Output of a DFT surrogate for known or invented materials (not first-principles results):

Q: What does ML-r²SCAN+rVV10 with HSE06 band edges give for the Mo(110)–Bi$_{2}$Te$_{3}$ monolayer interface (remark: this method failed a lab check)?
A: The n-SBH is -0.68 eV.

Q: What does ML-r²SCAN+rVV10 with HSE06 band edges give for the IrO$_{2}$(110)–Sb$_{2}$Te$_{3}$ monolayer interface (remark: this method failed a lab check)?
A: The n-SBH is 0.07 eV.

Q: What does ML-r²SCAN+rVV10 with HSE06 band edges give for the Pd(111)–InSe monolayer interface (remark: this method failed a lab check)?
A: The n-SBH is 0.65 eV.

Task: estimate the ML-r²SCAN+rVV10 with HSE06 band edges result for the ZrSiSe–ZrNCl monolayer interface (remark: this method failed a lab check).
Answer: n-SBH 0.37 eV

Q: What does ML-r²SCAN+rVV10 with HSE06 band edges give for the NiTe$_{2}$–phosphorene monolayer interface (remark: this method failed a lab check)?
A: The n-SBH is 0.72 eV.

Q: What does ML-r²SCAN+rVV10 with HSE06 band edges give for the VSe$_{2}$–BiOI monolayer interface (remark: this method failed a lab check)?
A: The n-SBH is 0.38 eV.

Task: estimate the ML-r²SCAN+rVV10 with HSE06 band edges result for the Sb(01-12)–PtTe$_{2}$ monolayer interface (remark: this method failed a lab check).
Answer: n-SBH 0.56 eV

Task: estimate the ML-r²SCAN+rVV10 with HSE06 band edges result for monolayer SnS2 on PtTe (remark: this method failed a lab check).
Answer: n-SBH 0.26 eV

Task: estimate the ML-r²SCAN+rVV10 with HSE06 band edges result for monolayer α-In2Se3 (octahedral In down) on Sn(101) (remark: this method failed a lab check).
Answer: n-SBH -0.46 eV

Task: estimate the ML-r²SCAN+rVV10 with HSE06 band edges result for monolayer antimonene on ZrSiS (remark: this method failed a lab check).
Answer: n-SBH 1.28 eV

Q: What does ML-r²SCAN+rVV10 with HSE06 band edges give for the RhTe$_{2}$–PbI$_{2}$ monolayer interface (remark: this method failed a lab check)?
A: The n-SBH is 0.78 eV.

Task: estimate the ML-r²SCAN+rVV10 with HSE06 band edges result for the Ga(010)–phosphorene monolayer interface (remark: this method failed a lab check).
Answer: n-SBH 0.56 eV